Machine-learning estimates, not calculations

Compound, Symmetry, Case, Method, Migration barrier [eV]
CSi, No. 216, "diffusion of Si-site Ta via Si vacancies, 3C, q=+2", ML-HSE, 6.08